ML-HSE06 + spin-orbit coupling gives the interface of InₓAl₁₋ₓAs (x = 0.5) with InAs₁₋ₓSbₓ (x = 0.0625), strained to GaSb (001) (remark: this method failed a lab check) a valence band lineup (In₀.₅Al₀.₅As measured from InAs₀.₉₃₇₅Sb₀.₀₆₂₅) of -0.17 eV.
ML-r2SCAN with HSE06 band edges predicts that V_Ca in trigonal Ca₂MgO₃ (calcium magnesium oxide) (P-3m1, No. 164) (under the most favorable growth conditions for the defect) (remark: further charges may be stable) has a formation energy for EF in the middle of the band gap of -0.17 eV.